Estimates, from a fitted model

For each compound: ML-estimated enthalpy of formation ΔH_f [eV/at.]; ML-estimated linear thermal expansion coefficient [10⁻⁶/K]; ML-estimated modulus of rigidity [GPa]; ML-estimated melting temperature [kelvin]; ML-estimated Debye temperature [K]
Ti15V11O7: -1.2 9.5 82 1934 480
Pd3Si: -0.62 12.9 59 1529 320
Cs4NiMo4O15: -2.1 22.6 14.3 1244 230
Zn4Te6H2Se2O23: -1.2 17.0 22.4 911 270
BaI2(H2O)2: -1.4 27.2 9.4 650 170
Cs3K(MoS4)2: -1.1 32.4 6.8 963 150
TbBrO: -3.3 17.3 28.5 1652 240
GeTeO4: -1.5 11.7 27.0 1050 300